Surrogate-model predictions

alpha-quartz silica, P_Si–Fe_Si pair / ML-predicted DFT-HSE06 (remark: shallow levels aren't counted) / transition level above valence band (0/-2): 6.72 eV
monoclinic hafnium oxide (No. 14), Cd_Hf–Al_Hf pair / surrogate DFT-HSE06 (remark: shallow levels aren't counted) / transition level above valence band (-1/-3): 1.78 eV